Estimates, from a fitted model

Columns: ML-estimated index n; ML-estimated Debye temperature [K]; ML-estimated static dielectric constant; ML-estimated thermal conductivity [W/(m K)]; ML-estimated melting point T_m [kelvin]
I4 Lu1 Na1 O12, 1.9 234 10 1.04 850
Cu(NH3)2I2, 1.9 185 5.5 1.15 530
Zn0.986Te0.755Sb0.2331Cl0.0259, 3.0 228 12 3.42 1300
Cl2 O6 Sr1, 1.6 269 5.8 1.69 630
Ba3 H12 O12 Sm2, 1.7 323 12 1.34 940
Br4 Cd1 Cl3 Cs3 Zn1, 1.7 139 6.9 0.456 750
Ho7 Lu1 O12, 1.9 389 12 6.5 2600
Na6 O7 Ti2, 1.7 464 8 2.70 1300
tetragonal Zn3As1.9P0.1 [P42/nmc], 3.7 274 17 2.81 1300
H3 Tl1, 2.1 159 17 3.28 370
Sc0.04Mn0.98Fe0.0095Ni0.0005Sn0.97B2O6, 1.8 571 9 7.5 1500
Cs1 O4 Sc1 Ti1, 1.9 359 14 1.82 1700
Zn0.97Mg0.0084Sr0.0056Fe0.01Ca0.006CO3, 1.8 535 10 3.35 1100
cubic Ba0.4968Sr0.175Cd0.273Cu0.0552F2 [Fm-3m], 1.5 299 10 1.31 1300
PbSe0.99S0.01O3, 2.1 216 27 0.98 970
Sr2NiF6, 1.5 394 8 2.55 1500
Ge0.08Sn0.92C, 3.2 464 13 42.2 1400
Cd2 O12 Rb2 Te3, 1.9 336 11 1.97 1300
SrCl2H12Se6, 1.9 177 7.1 1.05 460
RbAlSi3O8, 1.5 489 5.7 2.20 1600
I7 Sn3 Tl1, 2.9 112 29 0.377 590
Cl16 Fe3 Na2 Rb7, 1.7 193 6.7 0.91 760
Al1 Be2 F2 O3 Rb1, 1.5 519 6.2 3.54 1500
InGeAgSe4, 2.8 187 11 0.80 990
Cl5 Se1 Tl1, 2.1 145 10 0.52 490
F3 Fe1 Li1, 1.5 450 8 2.53 1100
cubic Ca2 K2 O12 P3 [P213], 1.6 457 7.5 1.73 1400
CuCl1.9Br0.1O7H2, 1.7 276 5.4 1.47 430
Gd4 Ge3 O12, 1.9 377 13 2.88 2000
Na2 Ni2 O12 S3, 1.6 492 6.4 3.60 1200
Al2 O11 Pb2 Sr1 Y2, 2.1 453 19 2.16 1800
Al5 Dy3 O12, 1.8 640 11 9.2 2200